Surrogate-model predictions

- HfO2 (No. 29), W–Na defect pair (W_Hf–Na_i): estimated DFT-HSE06 binding energy (positive if they attract) (W_Hf(+2) + Na_i(+1) → W_Hf–Na_i(+3)) -0.02 eV
- 4H-SiC, B–Ca defect pair (BSi–CaC): estimated DFT-HSE06 (remark: shallow levels aren't counted) transition level above valence band (+2/+1) 0.51 eV
- ZrO2 (P42/nmc), Ta migration by the interstitial mechanism, tetragonal, charge +3: ML-predicted DFT-r2SCAN migration barrier 2.32 eV
- sapphire (Al2O3), Cd–Sr defect pair (CdAl–SrAl): surrogate DFT-HSE06 binding energy (positive if they attract) (Fermi level at the conduction band's bottom) -0.4 eV